Task: estimate the ML-DFT-HSE06 result for tetragonal ordered Cs$_{0.25}$Na$_{0.75}$H (I4/mmm).
Answer: predicted E$_{g}$ (direct) 4.01 eV

Task: estimate the ML-DFT-HSE06 result for monoclinic Sr$_{3}$Na$_{2}$As$_{4}$ (P2$_{1}$/c).
Answer: predicted E$_{g}$ (direct) 1.26 eV

Q: What does ML-r2SCAN+U give for normal spinel Ga$_{2}$MnO$_{4}$?
A: The predicted E$_{g}$ (direct) is 2.32 eV.

Task: estimate the ML-r2SCAN+rVV10 result for triclinic VTl$_{3}$Np$_{2}$Ge$_{3}$Se$_{10}$ (P1).
Answer: predicted E$_{g}$ (direct) 0.57 eV